Estimated by a model fitted to DFT

| crystal | functional | separation work [J m-2] |
|---|---|---|
| MoP(10$\bar{1}$0) (P$\bar{6}$m2) on MgB$_{2}$(10$\bar{1}$1) (P6/mmm) | estimated r2SCAN+rVV10 | 2.23 |